PtPdNi2Dy2Tb2 in #65
functional: ML-r2SCAN meta-GGA
resistivity at 300 K: 17.6 μΩ cm